Note: every value here is a machine-learned estimate of the named method's result; none was calculated or measured. Some random noise has been added.

The entry for the P–F complex (P$_{\mathrm{S}}$–F$_{\mathrm{S}}$) in molybdenite (molybdenum disulfide) (P6$_3$/mmc) records the ML-predicted HSE binding energy (positive if they attract) (between neutral defects) as 0.83 eV.
With exchange and correlation described by ML-predicted HSE, the E_bind (neutral defects, positive if bound) for the Te–vacancy complex (TeO–VTi) in anatase TiO2 is 6.77 eV.
ML-predicted HSE | a defect pair in 1L MoSe2 with Hf on the Mo sublattice next to As substituting for Se | neutral-pair binding energy | 1.0 eV
ML-predicted HSE puts the binding energy (neutral pair from neutral constituents, energy cost of separating the pair) for the complex formed by a titanium-on-indium substitution and a magnesium-on-zinc substitution in monoclinic IGZO (P2/m, an ordered alloy) at 0.8 eV.
At the ML-predicted HSE level, the Eb (energy cost of separating the pair) for neutral pair from neutral constituents for a vacancy of Zn next to interstitial Fe in ZnTe (F-43m) is 3.9 eV.
For the pairing energy (positive = bound) for neutral defects of a Hf–Cl defect pair (Hfᵢ–Cl_O) in zirconium silicate (I4₁/amd, #141), ML-predicted HSE yields -0.98 eV.
The ML-predicted HSE data give the neutral-pair binding energy (positive when the pair is more stable than its separate neutral parts) for 1L MoS2 containing a single H adatom and the Al-on-Mo substitution as nearest neighbours as about 2.0 eV.
For the carbon-ruthenium pair (C_O–Ru_Al) in theta-Al2O3, we find the ML-predicted HSE Eb (positive = bound) for neutral pair from neutral constituents to be 2.8 eV.
ML-predicted HSE predicts the binding energy (positive if they attract) (between neutral defects) for a Na–Al defect pair (Na_Mg–Al_Mg) in B1 magnesium oxide to be 5.6 eV.
The value we adopt for the ML-predicted HSE pair binding energy (neutral pair from neutral constituents, isolated defects minus complex) of a vacancy of S next to Ca on W's site in 2H-WS2 (P63/mmc) is 0.9 eV.
The predicted binding energy (cost of moving the two defects far apart, all species neutral) for a defect pair in 1L WS2 with substitutional Sb on the S site next to the Ag-on-W substitution, using ML-predicted HSE, is 0.70 eV.
We consider the P_As–Bi_As pair in AlAs, for which the ML-predicted HSE pair binding energy (positive = bound) for neutral pair from neutral constituents is about 0.5 eV.
At the ML-predicted HSE level, the binding energy of the complex (neutral pair from neutral constituents, isolated defects minus complex) for a Sb_B-Crᵢ pair in hexagonal boron nitride is 1.7 eV.
[ML-predicted HSE] The binding energy E_b (neutral defects, energy released on pairing) for a S_O-Y_Si pair in quartz (silica) (P3_221, No. 154) is about 1.3 eV.
The short answer is that the ML-predicted HSE binding energy Eb (positive means attraction) for neutral defects for the (Ti_i–Te_O) defect complex in zircon-type ZrSiO4 is 0.3 eV.
The table lists the ML-predicted HSE E_bind (positive if bound) for neutral defects for the C-Ag pair (C_O–Agᵢ) in cubic In₂O₃ as 1.10 eV.
The ML-predicted HSE functional places the binding energy Eb (neutral defects, positive if bound) for the Cd_Ca-P_Ca associate in cubic CaF2 at 1.5 eV.
[ML-predicted HSE] The binding energy (positive if they attract) (between neutral defects) for Nb replacing B paired with C replacing B in cubic boron arsenide is 0.5 eV.
